Task: estimate the ML-DFT-r2SCAN result for the (001) surface of alpha-tungsten trioxide (No. 129).
Answer: ionization energy 7.89 eV

Task: estimate the ML-DFT-r2SCAN result for the (-112) surface of C4H14B5NO11 (P-1).
Answer: ionization energy 6.70 eV

Task: estimate the ML-r²SCAN+rVV10 result for the (001) surface of Ag₂TeS (No. 4).
Answer: ionization energy 5.15 eV

Q: What does ML-r²SCAN+U give for the (110) surface of NiLa₂GeO₆ (No. 8)?
A: The ionization energy is 5.07 eV.

Task: estimate the ML-DFT-r2SCAN result for the (110) surface of TiBe₁₅S₁₆ (No. 217).
Answer: ionization energy 4.83 eV

Task: estimate the ML-DFT-r2SCAN result for the (011) surface of C₁₆H₂₀CuN₁₄ (No. 2).
Answer: ionization energy 5.74 eV

Task: estimate the ML-r²SCAN+rVV10 result for the (0001) surface of InSiN₃ (No. 162).
Answer: ionization energy 5.49 eV

Q: What does ML-DFT-r2SCAN give for the (101̄4) surface of GdGaB₂O₆ (No. 148)?
A: The ionization energy is 6.89 eV.

Task: estimate the ML-DFT-r2SCAN result for the (111) surface of GeSb2Se7 (P21/c).
Answer: ionization energy 5.58 eV

Task: estimate the ML-DFT-r2SCAN result for the (311̄) surface of V₇FeAg₇SrF₄₈ (No. 12).
Answer: ionization energy 7.75 eV

Task: estimate the ML-r²SCAN+rVV10 result for the (213̄1) surface of InDy₂TlSe₄ (No. 166) (remark: 4f levels left out).
Answer: ionization energy 4.46 eV

Task: estimate the ML-r²SCAN+rVV10 result for the (112) surface of K2Sc2PaS6 (C2/m).
Answer: ionization energy 3.20 eV

Task: estimate the ML-DFT-r2SCAN result for the (1̄11) surface of AlCsSi₃O₈ (No. 2).
Answer: ionization energy 6.15 eV

Q: What does ML-DFT-r2SCAN give for the (0001) surface of strontium titanate (SrTiO₃) (No. 148)?
A: The ionization energy is 3.39 eV.

Q: What does ML-r²SCAN+rVV10 give for the (011̄2) surface of Sc₂AgNaSe₄ (No. 164)?
A: The ionization energy is 5.36 eV.

Task: estimate the ML-DFT-r2SCAN result for the (011̄2) surface of LaGaO₃ (No. 152).
Answer: ionization energy 6.02 eV

Task: estimate the ML-r²SCAN+rVV10 result for the (100) surface of monocalcium aluminate (CaAl₂O₄) (No. 62).
Answer: ionization energy 3.96 eV

Task: estimate the ML-r²SCAN+rVV10 result for the (112̄0) surface of GaSiSbSe (No. 160).
Answer: ionization energy 5.12 eV

Q: What does ML-r²SCAN+rVV10 give for the (301̄) surface of Pd₂Al₆HfBa₃O₁₈ (No. 5)?
A: The ionization energy is 5.47 eV.

Q: What does ML-r²SCAN+rVV10 give for the (010) surface of In₄CdBa₂S₁₃ (No. 14)?
A: The ionization energy is 5.30 eV.

Task: estimate the ML-r²SCAN+rVV10 result for the (011) surface of In₂AsPbO₆ (No. 20).
Answer: ionization energy 5.90 eV

Task: estimate the ML-DFT-r2SCAN result for the (111) surface of CrSm₂N₄ (No. 70) (remark: 4f levels left out).
Answer: ionization energy 3.29 eV

Task: estimate the ML-r²SCAN+rVV10 result for the (101̄0) surface of W₂Si₃As₃Se₄ (No. 174).
Answer: ionization energy 5.13 eV

Q: What does ML-DFT-r2SCAN give for the (101) surface of Ti₂In₂O₇ (No. 62)?
A: The ionization energy is 7.06 eV.

Q: What does ML-r²SCAN+rVV10 give for the (010) surface of Pt31GeS32 (Imm2)?
A: The ionization energy is 5.69 eV.

Task: estimate the ML-DFT-r2SCAN result for the (001) surface of Li₂SrSiSe₄ (No. 121).
Answer: ionization energy 5.49 eV

Q: What does ML-r²SCAN+rVV10 give for the (101̄3) surface of Rb₃Sb₂Cl₉ (No. 164)?
A: The ionization energy is 5.91 eV.

Q: What does ML-r²SCAN+rVV10 give for the (160) surface of Zn3AlAsSe3 (C2221)?
A: The ionization energy is 5.75 eV.

Q: What does ML-r²SCAN+rVV10 give for the (310) surface of AlBiO₃ (No. 33)?
A: The ionization energy is 6.13 eV.

Task: estimate the ML-DFT-r2SCAN result for the (101) surface of V₃RhO₉ (No. 11).
Answer: ionization energy 7.18 eV

Q: What does ML-DFT-r2SCAN give for the (112) surface of Cs₄Sb₂IBr₂Cl₉ (No. 119)?
A: The ionization energy is 5.56 eV.

Task: estimate the ML-r²SCAN+U result for the (012̄) surface of MnY₃O₆ (No. 2).
Answer: ionization energy 5.14 eV